# Output of a DFT surrogate for real and hypothetical materials (not first-principles results)

ML-HSE06, on the structure from r2SCAN+U predicts that MgMnO3 in P21/c, #14 has an electronic dielectric constant of 5.37.

ML-r²SCAN predicts that Nb3VN2O15 in P21, #4 has an electronic dielectric constant of 4.00.

ML-r²SCAN gives Na8CeO6 in P6322, #182 an electronic dielectric constant of 3.07.

ML-r2SCAN+U and HSE06 gives TaInGa3Fe3O13 in R3 an electronic dielectric constant of 4.72.